# Properties predicted by machine learning (not simulated directly)

1. SrVSe$_{3}$ in P6$_{3}$/mmc, (10$\bar{1}$0) surface plane: ML-r²SCAN surface energy 0.23 J/m2
2. ZnIn$_{3}$As$_{3}$S in Pmn2$_{1}$, (210) surface plane: ML-r²SCAN surface energy 0.50 J/m2
3. K$_{3}$TeSeSBr in Pm, (010) surface plane: ML-r²SCAN surface energy 0.20 J/m2
4. CuNi3 in P63/mmc, (10-12) surface: ML-r²SCAN surface energy 2.17 J/m2
5. Ca$_{2}$RuH$_{6}$ in Fm$\bar{3}$m, (331) surface plane: ML-r²SCAN surface energy 0.84 J/m2
6. BaLaSb$_{2}$Se$_{4}$S$_{2}$ in P$\bar{4}$, (001) surface plane: ML-r²SCAN+rVV10 surface energy 0.42 J/m2
7. SrAcReO$_{6}$ in P$\bar{3}$1c, (10$\bar{1}$2) surface plane: ML-r²SCAN surface energy 0.66 J/m2
8. Cu5Ni4Si in Cmmm, (100) surface: ML-r²SCAN surface energy 1.98 J/m2